Surrogate-model predictions

Q: What does ML-predicted r2SCAN+rVV10 give for cubic ZnSe(111)A/trigonal ZrSe2(0001)?
A: The W_sep is 0.37 J/m2.

Q: What does ML-predicted r2SCAN+rVV10 give for rhombohedral MoB2(10-14)/hexagonal Ti2GaC(0001)?
A: The W_sep is 4.93 J/m2.

Task: estimate the ML-predicted r2SCAN+rVV10 result for tetragonal FePd(101)/orthorhombic NiGe(101).
Answer: W_sep 3.1 J/m2

Q: What does ML-predicted r2SCAN+rVV10 give for L10 NbIr(110)/δ-ZnCl2(010) (remark: this method failed a lab check: work of separation)?
A: The W_sep is 1.53 J/m2.

Q: What does ML-predicted r2SCAN+rVV10 give for anti-ThCr2Si2-type La2BiO2(101)/perovskite CaSnO3(010) (remark: this method failed a lab check: work of separation)?
A: The W_sep is 1.98 J/m2.

Task: estimate the ML-predicted r2SCAN+rVV10 result for cubic LaTe(100)/tetragonal WB(112).
Answer: W_sep 2.05 J/m2

Task: estimate the ML-predicted r2SCAN+rVV10 result for I41/amd Sn(100) on P-421c Pd4S(100).
Answer: W_sep 2.82 J/m2

Task: estimate the ML-predicted r2SCAN+rVV10 result for rhombohedral Ni3S2(10-11)/cubic FeCo(110).
Answer: W_sep 2.84 J/m2